Surrogate-model predictions for known or invented materials (not simulated directly).

## MgS$_{5}$Zn$_{4}$ in P3m1, no. 156
ML-HSE results
estimated band gap: 3.46 eV

## Si2AlO4 in Pnma
ML-HSE results
estimated band gap: 3.30 eV

## Ga$_{2}$STe$_{2}$ in Cc, no. 9
ML-HSE results
estimated band gap: 2.04 eV

## HgZn4Se5 in P3m1
ML-HSE results
estimated band gap: 1.41 eV